Machine-learning estimates for known or invented materials (not first-principles results)

amorphous In$_{2}$O$_{3}$-TiO$_{2}$-HfO$_{2}$-ZnO (molar ratio 31.6:43.4:18.4:6.6) by ML-r²SCAN+rVV10 (remark: a learned potential made the glass) => per-atom formation energy -2.67 eV per atom
AgBiBaS3 (Pnma) by ML-r2SCAN => effective mass of electrons 0.54 mₑ